{"compound": "Ca₄BO₄N", "space_group": "Cmc2₁", "system": "(010) surface plane", "method": "ML-r2SCAN", "surface energy γ [J/m^2]": 0.91}
{"compound": "BaPdSnSi2", "space_group": "I4mm", "system": "(110) surface", "method": "ML-r2SCAN", "surface energy γ [J/m^2]": 0.74}